Estimated by a model fitted to DFT

Crystal, Space group, Case, Theory, Remark, Result
β-gallia, -, Al–N defect pair (Al_Ga–N_O), ML-estimated HSE06, shallow levels aren't counted, (4+/5+) charge transition level above the VBM 0.26 eV
monoclinic zirconium oxide, #14, B–Ge defect pair (B_Zr–Ge_Zr), ML-HSE06, shallow levels aren't counted, (0/+) charge transition level above the VBM 0.89 eV
monoclinic HfO2, P21/c, F on O's site next to Fe on Hf's site, surrogate HSE06, shallow levels aren't counted, (0/+) charge transition level above the VBM 0.81 eV
aluminium nitride, -, Ga–K defect pair (Ga_N–K_i), estimated HSE06, shallow levels aren't counted, (3+/4+) charge transition level above the VBM 0.58 eV